# Machine-learning estimates for materials that may not exist

| crystal | symmetry | system | method | result |
|---|---|---|---|---|
| SrRuSbO6 | P312, #149 | absolute temperature 300 K | ML-DFT-r2SCAN | lattice thermal conductivity κl in the c direction 4.0 W/m·K |
| SnSb2ScO6 | R3 | - | ML-r2SCAN+U shifted to the HSE06 gap | linear absorption coefficient (direct transitions, 589 nm) 0.2 per μm |
| Sr4Mg6Tc3Pt2O20 | P1 | - | ML-r2SCAN+U and HSE06 | highest longitudinal piezoelectric constant e 0.51 C/m² |
| Cu2AgAlS4 | I-4, #82 | - | ML-DFT-r2SCAN | vibrational free energy at 1000 K -362 meV/atom |